Estimates, from a fitted model

For each compound: ML-estimated atomic volume [Å³]; ML-estimated Debye temperature θ_D [K]; ML-estimated thermal conductivity [W/(m K)]; ML-estimated bulk modulus [gigapascals]
Cs2TiAg2Te4, 35 138 0.47 18.5
Ca6Sb2Ni, 30 266 1.2 37.8
Nd4V5Ge4O22, 12.1 483 3.4 146
Ce4Al0.75Ga0.25SbS9, 24 271 0.9 59
Rb2NaH14S11O6, 15.8 227 0.72 12.6
Cs0.75Rb0.25OCl, 28 142 0.54 14.4
KPb2Br5, 31 124 0.39 15.8
AuCO4H4, 10.6 212 1.5 18.8